The following values are all machine-learning estimates of the named functional's results, rather than calculations or measurements. Some random noise has been added.

Note on polar orthorhombic hafnia-type ZrO2(110) covered first with O at 11.7 atoms per nm² and then with Pd(001) (remark: not checked against measurements): relaxed film-substrate work of separation with estimated r2SCAN is 0.14 J/m².
This section concerns substitutional H on the O site directly beside a single Fe atom replacing Sn in rutile SnO2, whose pair binding strength (energy by which the neutral pair lies below its separate neutral constituents) in estimated HSE06 is about 0.62 eV.
Next is the Mo interstitial at the buried interface of GdSi2 (ThSi2 type)-covered Si(001) (remark: an idealized interface), where estimated r2SCAN puts the interfacial segregation energy (energy at the preferred interface site, taking the semiconductor interior as zero) at -3.27 eV.
The interfacial work of separation (both surfaces relaxed, impurity retained by the one that binds it more strongly) that estimated r2SCAN+rVV10 assigns to NiAl(110) on ε-TaN-type TaN(11-20) with 1/2 ML of H trapped beneath the film (remark: this method has passed no lab check, and failed one on pairs that react) is about 0.90 J/m².
Question: For the nearest-neighbour pair of a single P atom replacing O and one P atom in place of a host Sr atom in tetragonal SrTiO3, what is the pair dissociation energy (energy needed to split the neutral pair into isolated neutral defects) in estimated HSE06? Answer: 3.0 eV.
